Within ML-r2SCAN meta-GGA, neutral V_W in Gd2O12W3 (P-421m) (W-rich) is found to have a net moment change of 0.67 Bohr magnetons.
Neutral V_C in Ba3C3N9Sr (C2/m) (C-rich) was studied in ML-r2SCAN meta-GGA, where its net moment change equals -0.01 Bohr magnetons.
Within ML-r2SCAN+rVV10, neutral V_Cu in Cu4Se4Ti (P-43m) (Cu-rich) is found to have a net moment change of 0.07 Bohr magnetons.
A neutral Se vacancy in TiSe2 (P-3m1) (Se-rich) was studied in ML-r2SCAN+rVV10, where its net moment change equals 0.02 Bohr magnetons.
Within ML-r2SCAN meta-GGA, neutral V_Cu in Al4CuIr2 (R-3m) (Cu-rich) is found to have a net moment change of -0.01 Bohr magnetons.
Neutral V_Au in AuNb (P-3m1) (Au-rich) was studied in ML-r2SCAN meta-GGA, where its net moment change equals 0.00 Bohr magnetons.
Within ML-r2SCAN meta-GGA, a neutral Zr vacancy in Zr2Mn3Ta (R-3m) (Zr-rich) is found to have a net moment change of 0.37 Bohr magnetons.
Neutral V_Ca in Ca2Ge (Fm-3m) (Ca-rich) was studied in ML-r2SCAN meta-GGA, where its net moment change equals 0.24 Bohr magnetons.
A neutral Cu vacancy in CaCuF6 (C2/m) (Cu-rich) was studied in ML-r2SCAN+U, where its net moment change equals 0.21 Bohr magnetons.
Neutral V_Se in Ba2GaSe5Tm (Cmc21) (Se-rich) was studied in ML-r2SCAN meta-GGA (remark: 4f moments left out), where its net moment change equals 0.00 Bohr magnetons.
Within ML-r2SCAN meta-GGA, neutral V_Sc in InPdSc (Pnma) (Sc-rich) is found to have a net moment change of 0.01 Bohr magnetons.
Neutral V_Ba in BaO2Zn (Pnma) (Ba-rich) was studied in ML-r2SCAN meta-GGA, where its net moment change equals 0.28 Bohr magnetons.